* Be2Si2Sb3P [C2]: ML-HSE06 electronic permittivity 11
* La4NiPd3Au4 [Amm2], (010) surface: ML-r2SCAN surface energy 1.0 J/m²
* P-62m TaN (11-20) on top of R-3c Ga2O3 (01-12), lattice match 2: ML-r2SCAN+rVV10 (remark: this method failed a lab check) work of separation 1.7 J/m²
* 1L-ZrS2 contacted by Ta2Se: ML-r2SCAN+rVV10 unrelaxed work of separation 0.4 J/m²
* Mg2PtZn [Pmmn, #59]: ML-r2SCAN phonon-limited resistivity at 300 K 9 μΩ cm
* Cmcm YGe (001)/R-3m LaCuO2 (01-12) contact: ML-r2SCAN+rVV10 with HSE06 band edges (remark: this method failed a lab check) electron barrier 1.0 eV
* CaNiSn2O6 [C2/c]: ML-HSE06 electronic permittivity 3.6
* Sr2Bi2O7 [Imma, #74], Pb_Bi defect: ML-r2SCAN with HSE06 band edges (remark: further charges may be stable) transition level above valence band (0/-1) 0.9 eV
* amorphous Al0.5Ta0.5Se1.22N0.52 on GaN: ML-r2SCAN with hybrid band edges (remark: a learned potential made the glass; this method failed a lab check) electron barrier 0.9 eV
* c-BN (110) covered by ScAl3: ML-r2SCAN interface energy 3.0 J/m²
* TiCoZnSb2 [Pm, #6]: ML-r2SCAN+rVV10 bulk modulus 93 GPa
* P63mc PbI2(0001) [4H polytype] on F-43m GaAs(100): ML-r2SCAN+rVV10 with HSE06 band edges valence offset (film less substrate) -2.2 eV